However they are worded, all statements below give machine-learned estimates of the named method's results, not calculations or measurements. Some random noise has been added.

If estimated HSE06 is used for Si containing F at a site normally held by Si and substitutional Nb on the Si site as nearest neighbours, the resulting pair binding strength (energy by which the neutral pair lies below its separate neutral constituents) is 2.8 eV.
Based on estimated HSE06, the pair binding energy for the nearest-neighbour configuration of the Ba_Si substitutional defect and one Mo atom in an interstitial position in Si (Fd-3m) (remark: all defects neutral) is estimated at 2.6 eV.
Estimated HSE06 defect-defect binding energy for Bi at a site normally held by O immediately neighbouring the Sr-on-Ti substitution in anatase TiO2 (remark: all defects neutral): 4.0 eV.
Estimated r2SCAN puts the bulk-to-interface transfer energy (dopant energy at the best interface site minus that in the semiconductor) for the amorphous TiZrO4/Ge(001) heterointerface hosting an interstitial Co atom (remark: an idealized interface; a learned potential made the glass) at -0.9 eV.
In the estimated r2SCAN description of substitutional B at the buried interface of RhBi-covered Si(001) (remark: an idealized interface), the segregation energy (negative when the best interface site is more stable than a site inside the semiconductor) is about -0.6 eV.
The estimated r2SCAN+rVV10 data give the relaxed work of separation (impurity left on the energetically preferred surface) for MoSi-ended A15-type Mo3Si(001) coated with Cu(111), with Ti at 11.6 atoms per nm² at the boundary (remark: this method has passed no lab check, and failed one on pairs that react) as 3.6 J/m2.
The relaxed separation work obtained with estimated r2SCAN+rVV10 for CuAu(101) on rock salt-type TaN(110) with an amount of F equivalent to 0.33 ML between them (remark: this method has passed no lab check, and failed one on pairs that react) is 0.4 J/m².
The best-site segregation energy (interface minus semiconductor interior) that estimated r2SCAN assigns to the Hf5Ge3/SiGe(110) interface with N at a site normally held by Si (remark: an idealized interface) is -4.60 eV.
Note on the P_Si substitutional defect and Pd at a site normally held by Si on neighbouring sites in SiGe (F-43m): complex binding energy (sum of the two neutral formation energies minus that of the neutral pair) with estimated HSE06 is about 1.7 eV.
As for a complex of the Bi-on-Ge substitution and substitutional Te at nearest-neighbour separation in germanium, the binding energy (energy released when two neutral defects form a neutral pair) with estimated HSE06 comes out at 0.7 eV.
At the estimated HSE06 level, the binding energy (cost of moving the two defects far apart, all species neutral) for the nearest-neighbour pair of the As-on-N substitution and Ge on the Ga sublattice in GaN (P63mc) is about 0.2 eV.
Result for the Cl_i defect immediately neighbouring the P_As substitutional defect in InGaAs2 (P-4m2), estimated HSE06 level, pair binding energy (neutral charge states, negative if unbound): 0.33 eV.
The estimated HSE06 incremental binding energy (separate cluster and interstitial minus the combined complex, all neutral) for a single Ru interstitial bound to the dopant-decorated vacancy B2V in silicon is 4.0 eV.
